At the ML-DD-RSH-CAM with spin-orbit coupling level, Rb2NaAsSe4 (I-42m, #121) shows a predicted band gap Eg of 3.15 eV.
At the ML-rev-vdW-DF2 level, UTl6SbPb4Se6S6 (P1) shows a predicted band gap Eg of 0.55 eV.
At the ML-r2SCAN meta-GGA level, SrHg2 (P6/mmm, #191) shows a ħω_p of 5.20 eV.
According to ML-r2SCAN meta-GGA, a dilute Cu solute in Au (Fm-3m) has a heat of solution with respect to the pure elemental solute of 0.02 eV.
According to ML-r2SCAN meta-GGA, NiTeRh (P-1, #2) has a B0 of 118 GPa.
According to ML-r2SCAN+rVV10, 2L-LaTe2 (remark: this method failed a lab check) has an ideal work of separation of 0.358 J m-2.
At the ML-HSE06 hybrid DFT level, InGaMoO6 (P21) shows an electronic dielectric constant of 4.88.
At the ML-HSE06 hybrid DFT level, Ca2Ni2GeC (Immm, #71) shows a predicted band gap Eg of 0.00 eV.